README: all listed values are machine-learned estimates of what the stated method would give and should not be cited as calculations or measurements. Some random noise has been added.

The binding energy (energy released when two neutral defects form a neutral pair) obtained with ML-HSE06 for interstitial Au paired with Zr substituting for Ca at nearest-neighbour distance in fluorite CaF2 is 4.1 eV.
The defect-pair binding energy (all species neutral, positive for attraction) that ML-HSE06 assigns to a single Cd atom replacing Ga and the Cd_Ga substitutional defect side by side in zinc-blende GaSb is 0.7 eV.
Note on substitutional O on the Ge site and the H interstitial in adjacent positions in the germanium lattice: pairing energy (isolated neutral defects minus neutral pair, positive if bound) with ML-HSE06 is 1.70 eV.
Next is the nearest-neighbour pair of a single vacancy and substitutional Ag on the Ge site in germanium (remark: all defects neutral), where ML-HSE06 puts the pair binding energy at about 1.4 eV.
Next is amorphous TiO2 on Si(001) with a substitutional B atom at the interface (remark: an idealized interface; a learned potential made the glass), where ML-r2SCAN puts the interfacial segregation energy (energy at the preferred interface site, taking the semiconductor interior as zero) at about -0.98 eV.
Estimated work of separation (relaxed separated slabs minus the joined interface, per unit area, with the impurity on its preferred side) for Cr(110) on rock salt-type ZrN(110) with C at a coverage of 0.38 ML between them (remark: not checked against measurements) (ML-r2SCAN): 4.2 J/m².
Using ML-HSE06, we find that the binding energy (drop in energy from two distant neutral defects to one neutral pair) for a complex of an extra B atom between lattice sites and C on the Zn sublattice at nearest-neighbour separation in wurtzite ZnO is 2.6 eV.
For the CSe2V cluster in Ge, ML-HSE06 gives the total association energy (energy released when the vacancy and all dopants come together, all species neutral) as 5.13 eV.
The ML-HSE06 data give the pair binding energy (neutral charge states, negative if unbound) for the nearest-neighbour configuration of a single B atom replacing Sc and Zn at an interstitial site in Sc2O3 (Ia-3) as 2.35 eV.
